ML-r²SCAN predicts that SrLi2Y2 in I4/mmm, tetragonal has a reflectance at a wavelength of 650 nm of 60.3 %. ML-r2SCAN+rVV10 predicts that CuGaAlY3Sb4 in I4/mmm, tetragonal has a reflectance at a wavelength of 650 nm of 47.1 %. ML-r²SCAN predicts that Mn6PtSe2 in P-62m has a reflectance at a wavelength of 650 nm of 51.1 %. ML-r²SCAN gives InRh2La2 in Immm, orthorhombic a reflectance at a wavelength of 650 nm of 48.9 %. ML-r²SCAN predicts that Ga2Al3Pt4 in Cm, monoclinic has a reflectance at a wavelength of 650 nm of 54.8 %. ML-r²SCAN predicts that IrCeGe in Pnma, orthorhombic has a reflectance at a wavelength of 650 nm of 50.0 %. ML-r²SCAN predicts that Co2CuSb2Pd12Rh10 in P3m1, trigonal has a reflectance at a wavelength of 650 nm of 70.2 %. ML-r²SCAN gives Mg5PdY6 in Cmmm, orthorhombic a reflectance at a wavelength of 650 nm of 53.2 %. ML-r²SCAN predicts that Y4Al6Si2Ru9Rh3 in I4/mmm, tetragonal has a reflectance at a wavelength of 650 nm of 48.5 %. ML-r²SCAN predicts that Rh39Pt9Cu16In2 in Pm, monoclinic has a reflectance at a wavelength of 650 nm of 75.3 %. ML-r²SCAN gives Pt4Pd3 in Immm, orthorhombic a reflectance at a wavelength of 650 nm of 78.5 %. ML-r²SCAN predicts that ScAl2B4 in R-3m has a reflectance at a wavelength of 650 nm of 48.0 %. ML-r²SCAN gives Cu2Pt3Ti2 in C2/m, monoclinic a reflectance at a wavelength of 650 nm of 54.2 %. ML-r²SCAN gives Ti5Si2As2 in Cmce, orthorhombic a reflectance at a wavelength of 650 nm of 47.5 %. ML-r²SCAN gives Zn3Pd2Ca4 in C2/m, monoclinic a reflectance at a wavelength of 650 nm of 71.8 %. ML-r²SCAN gives AlScMg2Ni2Hf2 in P-4m2, tetragonal a reflectance at a wavelength of 650 nm of 46.9 %.